interface of InxGa1−xP (x = 0.5) with GaP, coherently strained to (001)-oriented GaAs by ML-HSE06 + spin-orbit coupling (remark: this method failed a lab check) => valence band discontinuity ΔEv (positive if higher in In0.5Ga0.5P) -0.2 eV
interface of InxGa1−xAs (x = 0.375) with InxAl1−xAs (x = 0.9375), coherently strained to (001)-oriented GaSb by ML-HSE06 + spin-orbit coupling (remark: this method failed a lab check) => valence band discontinuity ΔEv (positive if higher in In0.375Ga0.625As) 0.2 eV
interface of GaAs1−xSbx (x = 0.6875) with In0.5625Ga0.4375P0.375Sb0.625, coherently strained to (001)-oriented InP by ML-HSE06 + spin-orbit coupling (remark: this method failed a lab check) => valence band discontinuity ΔEv (positive if higher in GaAs0.3125Sb0.6875) 0.0 eV
interface of In0.0625Al0.9375As0.6875Sb0.3125 with Hg0.0625Zn0.9375S0.125Te0.875, coherently strained to (001)-oriented InP by ML-HSE06 + spin-orbit coupling (remark: this method failed a lab check) => valence band discontinuity ΔEv (positive if higher in In0.0625Al0.9375As0.6875Sb0.3125) -0.1 eV
In0.6875Ga0.3125As/GaAs0.5625P0.4375 on In0.9375Al0.0625P(001) by ML-HSE06 + spin-orbit coupling (remark: this method failed a lab check) => valence band discontinuity ΔEv (positive if higher in In0.6875Ga0.3125As) 0.0 eV
interface of In0.625Al0.1875Ga0.1875As with AlAs1−xSbx (x = 0.5625), coherently strained to (001)-oriented In0.625Al0.375As by ML-HSE06 + spin-orbit coupling (remark: this method failed a lab check) => valence band discontinuity ΔEv (positive if higher in In0.625Al0.1875Ga0.1875As) -0.1 eV
interface of InxGa1−xAs (x = 0.125) with Si1−xGex (x = 0.75), coherently strained to (001)-oriented GaAs by ML-HSE06 + spin-orbit coupling (remark: this method failed a lab check) => valence band discontinuity ΔEv (positive if higher in In0.125Ga0.875As) -0.3 eV
Al0.625Ga0.375As0.125Sb0.875/In0.0625Ga0.9375As0.3125Sb0.6875 on In0.0125Al0.9875As(110) by ML-HSE06 + spin-orbit coupling (remark: this method failed a lab check) => valence band discontinuity ΔEv (positive if higher in Al0.625Ga0.375As0.125Sb0.875) -0.1 eV